ZrTe2/1L-HfS2 junction by ML-r²SCAN+rVV10 with HSE06 band edges (remark: this method failed a lab check) -> Schottky barrier to the conduction band 0.29 eV
Ir(110)/1L-HfSe2 junction by ML-r²SCAN+rVV10 with HSE06 band edges (remark: this method failed a lab check) -> Schottky barrier to the conduction band 0.42 eV
monolayer ZrS3 on PdBi2 by ML-r²SCAN+rVV10 with HSE06 band edges (remark: this method failed a lab check) -> Schottky barrier to the conduction band 0.06 eV
monolayer TiS3 on Os(10-10) by ML-r²SCAN+rVV10 with HSE06 band edges (remark: this method failed a lab check) -> Schottky barrier to the conduction band 0.08 eV
Pd(111)/1L-GaSe junction by ML-r²SCAN+rVV10 with HSE06 band edges (remark: this method failed a lab check) -> Schottky barrier to the conduction band 1.23 eV
Pt3Sn(111)/1L-phosphorene junction by ML-r²SCAN+rVV10 with HSE06 band edges (remark: this method failed a lab check) -> Schottky barrier to the conduction band 0.44 eV
Ca2N/1L-MoSSe (Se side down) junction by ML-r²SCAN+rVV10 with HSE06 band edges (remark: this method failed a lab check) -> Schottky barrier to the conduction band 0.44 eV
TiTe2/1L-InSe junction by ML-r²SCAN+rVV10 with HSE06 band edges (remark: this method failed a lab check) -> Schottky barrier to the conduction band 0.92 eV
Pb(110)/1L-antimonene junction by ML-r²SCAN+rVV10 with HSE06 band edges (remark: this method failed a lab check) -> Schottky barrier to the conduction band 0.64 eV
Pd(111)/1L-WSSe (Se side down) junction by ML-r²SCAN+rVV10 with HSE06 band edges (remark: this method failed a lab check) -> Schottky barrier to the conduction band 1.27 eV
Cu3Au(111)/1L-Sb2Te3 junction by ML-r²SCAN+rVV10 with HSE06 band edges (remark: this method failed a lab check) -> Schottky barrier to the conduction band -0.26 eV
monolayer PtTe2 on As(0001) by ML-r²SCAN+rVV10 with HSE06 band edges (remark: this method failed a lab check) -> Schottky barrier to the conduction band 0.44 eV
monolayer PtSe2 on NbC(100) by ML-r²SCAN+rVV10 with HSE06 band edges (remark: this method failed a lab check) -> Schottky barrier to the conduction band 0.55 eV
NiTe2/1L-TiS3 junction by ML-r²SCAN+rVV10 with HSE06 band edges (remark: this method failed a lab check) -> Schottky barrier to the conduction band 0.31 eV
IrO2(110)/1L-α-In2Se3 (octahedral In down) junction by ML-r²SCAN+rVV10 with HSE06 band edges (remark: this method failed a lab check) -> Schottky barrier to the conduction band 0.13 eV
TiSe2/1L-h-BN junction by ML-r²SCAN+rVV10 with HSE06 band edges (remark: this method failed a lab check) -> Schottky barrier to the conduction band 3.99 eV